Estimates, from a fitted model

compound | ML-estimated total thermal conductivity [W/(cm K)]
Zn1.26Mg1.74P2 is 0.0313
LiY0.31Lu0.69F4 is 0.0391
LiCl0.2Br0.8 is 0.0134
BeAl1.99W0.01O4 is 0.338
Hf2Ga2O7 is 0.0330
Cu3NbS3.84Se0.16 is 0.0359
Rb3BeF5 is 0.0110
Ho2ZnMgGe4O13 is 0.0287
BaMg(TiO3)2 is 0.0285
K4CaNb3F21 is 0.0102
LiErS1.9Se0.1 is 0.0223
LiSi2BiO6 is 0.0200
ScAgTe2 is 0.0100
La2CuMnO6 is 0.0290
KLaGe2O6 is 0.0217
CeZr4Sb12 is 0.0420
Ca0.75Mg0.25MnO3 is 0.0281
CuGeSe2 is 0.0312
Hf3Sn4Ni3 is 0.077
La1.96Y0.04C2.566 is 0.0251
Rb4PbCl6 is 0.00473
Ca3InSb3 is 0.0132
CuNiS2 is 0.074
YbBi2Mn2 (#164) is 0.0291
Cu3NbS3.66Se0.34 is 0.0309
ZnCu2PtSe4 (I-4) is 0.0238
CuSbSCl2 is 0.0095
Cs2AgDyBr6 is 0.00345
Sm3Fe5O12 is 0.0481
Na2SICl2F is 0.0066
AgLaO2 is 0.0475
Al2FeSe4 is 0.0294